Rough figures, taken from calculations and perturbed at random.

With exchange and correlation described by approximate r2SCAN+rVV10, the interfacial work of separation for the C15 YPt2(111)/orthorhombic SrV2O6(001) interface (remark: this method failed a lab check: work of separation) is 2.7 J m⁻².
For the conduction band step from InGaP2 to LaOS of tetragonal InGaP2(100) [zincblende (110)] covered by orthorhombic LaOS(111), approximate r2SCAN+rVV10 with HSE06 band edges yields 0.98 eV.
For S migration by the vacancy mechanism in Al2O3 (C2/m, θ-phase, on O's site, paired with a vacancy of O, charge +2), the approximate r2SCAN migration barrier along [0 1 0] is 3.06 eV.
Note on a-ZrO2 covered by largely disordered Zr3Al, interfacial oxygen 7 nm⁻² (remark: a learned potential made the glass; doubtful): p-type barrier height with approximate r2SCAN with HSE06 band edges is about 3.9 eV.
Note on rhodium-vacancy-assisted migration of rhodium-site zirconium in elemental rhodium: formation energy of a vacancy with approximate r2SCAN is 1.66 eV.
Checked the approximate r2SCAN pair binding energy (energy released on pairing) for (Mg(Ga)-Mg(Ga)) (q = -2) formed from Mg(Ga) (q = -1) + Mg(Ga) (q = -1) for a pair made of a magnesium-for-gallium substitution and a magnesium-for-gallium substitution in monoclinic gallium sesquioxide and got about -0.19 eV.
For the Gibbs energy of GB segregation of the Pt impurity in Ru at T = 900 K, approximate r2SCAN yields about -0.3 eV.
Evaluating the solute energy relative to the main interface site (substituted for Ga, second atomic layer on the GaAs side) for Ge in place of Ga or In at the interface of In0.5Ga0.5P on GaAs(001) (1.56×10¹⁴ per cm²) with approximate r2SCAN gives about -0.01 eV.
With approximate HSE06, the (+1/0) charge transition level above the VBM for Ca on La's site in rhombohedral LaAlO3 (R-3c) is about -0.15 eV.
If you need the highest transition-state energy among solute hops for W migration by the vacancy mechanism in Rh (Fm-3m, fcc, on Rh's site, paired with a vacancy of Rh), approximate r2SCAN gives about 2.23 eV.
For the valence band step from Cd0.6875Mg0.3125Te to CdTe for the interface of CdTe with Cd0.6875Mg0.3125Te (substrate: CdTe(001)), the approximate HSE06 + SOC value is about 0.02 eV.
Approximate r2SCAN predicts the ΔE_seg (deepest site) for Cd in Co at 700 K to be -1.34 eV.
Within approximate HSE06, the substitutional impurity energy on the aluminum site in the bulk region of AlAs, referenced to the principal interface site for Sn replacing Al or Ga at the interface of AlAs grown on GaAs(001) (sheet concentration of 1.56×10¹⁴ atoms/cm²) comes to about 0.02 eV.
The approximate HSE06 result for the conduction band step from GaAs to AlAs of the interface of AlAs on GaAs(001) is about 0.19 eV.
